Machine-learning estimates, not calculations

Cu3Au(100) [Pm-3m]/HfO2(001) [P42/nmc]; surrogate r²SCAN+rVV10 (remark: this method failed a lab check: work of separation); work of separation 1.19 J/m²
Fm-3m ScS(100) on Fd-3m LaNi2(110); surrogate r²SCAN+rVV10; work of separation 1.83 J/m²
HfC(100) [Fm-3m]/ScSe(100) [Fm-3m]; surrogate r²SCAN+rVV10; work of separation 0.98 J/m²
MgSiN2(100) [Pna21]/Na2PtO2(011) [Immm]; surrogate r²SCAN+rVV10; work of separation 1.71 J/m²
P63/mmc La(0001) on P63/mmc PtSb(10-10); surrogate r²SCAN+rVV10; work of separation 2.61 J/m²
TiSe2(0001) [P-3m1]/LiCl(100) [Fm-3m]; surrogate r²SCAN+rVV10 (remark: this method failed a lab check: work of separation); work of separation 0.22 J/m²
GeSe(100) [Pnma]/CeO2(111) [Fm-3m]; surrogate r²SCAN+rVV10; work of separation 0.64 J/m²
Cr3C2(100) [Pnma]/LaGa2(10-11) [P6/mmm]; surrogate r²SCAN+rVV10; work of separation 2.97 J/m²
IrO2(101) [P42/mnm]/LaSF(001) [P4/nmm]; surrogate r²SCAN+rVV10 (remark: this method failed a lab check: work of separation); work of separation 1.26 J/m²
NdMg2(111) [Fd-3m]/Os(0001) [P63/mmc]; surrogate r²SCAN+rVV10; work of separation 3.49 J/m²
Sc4C3(110) [I-43d]/LiI(110) [Fm-3m]; surrogate r²SCAN+rVV10; work of separation 1.28 J/m²
ZrS(001) [P4/nmm]/W2C(111) [Pbcn]; surrogate r²SCAN+rVV10; work of separation 2.1 J/m²
CdTe(110) [F-43m]/Sb2S3(100) [Pnma]; surrogate r²SCAN+rVV10; work of separation 0.2 J/m²
Na(110) [Im-3m]/ScB12(110) [Fm-3m]; surrogate r²SCAN+rVV10; work of separation 1.68 J/m²
NdPdBi(110) [F-43m]/Cu2CdSnTe4(101) [I-42m]; surrogate r²SCAN+rVV10; work of separation 1.31 J/m²
TiTe2(0001) [P-3m1]/Sc5Si3(0001) [P63/mcm]; surrogate r²SCAN+rVV10; work of separation 1.79 J/m²
Pd20Te7(01-12) [R-3]/Fe(110) [Im-3m]; surrogate r²SCAN+rVV10; work of separation 3.04 J/m²
Fm-3m YP(100) on C2/m CuAl(001); surrogate r²SCAN+rVV10; work of separation 1.78 J/m²
Ta3Al2C(100) [P4132]/MoB(001) [I41/amd]; surrogate r²SCAN+rVV10; work of separation 4.36 J/m²
Ta5N6(10-10) [P63/mcm]/HfRu(100) [Pm-3m]; surrogate r²SCAN+rVV10; work of separation 4.35 J/m²
Sr2NBr(10-14) [R-3m]/PbTiO3(100) [P4mm]; surrogate r²SCAN+rVV10; work of separation 2.69 J/m²
AlNbO4(20-1) [C2/m]/Ar(100) [Fm-3m]; surrogate r²SCAN+rVV10; work of separation 0.16 J/m²
SiO2(001) [P41212]/InBO3(10-14) [R-3c]; surrogate r²SCAN+rVV10; work of separation 1.85 J/m²
SrCaSi(100) [Pnma]/Ca4Sb2O(001) [I4/mmm]; surrogate r²SCAN+rVV10; work of separation 0.89 J/m²
Bi(0001) [R-3m]/NiTiO3(0001) [R-3]; surrogate r²SCAN+rVV10 (remark: this method failed a lab check: work of separation); work of separation 0.75 J/m²
Co(10-11) [P63/mmc]/PdHg(101) [P4/mmm]; surrogate r²SCAN+rVV10; work of separation 2.71 J/m²
NiB(111) [Cmcm]/FeB(210) [Pnma]; surrogate r²SCAN+rVV10; work of separation 3.8 J/m²
NiSb2(101) [Pnnm]/GeTe(100) [Fm-3m]; surrogate r²SCAN+rVV10 (remark: this method failed a lab check: work of separation); work of separation 0.71 J/m²
GeS(100) [Pnma]/GaSb(110) [F-43m]; surrogate r²SCAN+rVV10; work of separation 0.29 J/m²
PrCd(111) [Pm-3m]/GdGaO3(110) [Pnma]; surrogate r²SCAN+rVV10 (remark: this method failed a lab check: work of separation); work of separation 1.93 J/m²
Pnma PtSi(100) on Pnnm RuAs2(001); surrogate r²SCAN+rVV10 (remark: this method failed a lab check: work of separation); work of separation 2.72 J/m²
Y2BiO2(001) [I4/mmm]/HfH2(101) [I4/mmm]; surrogate r²SCAN+rVV10; work of separation 1.71 J/m²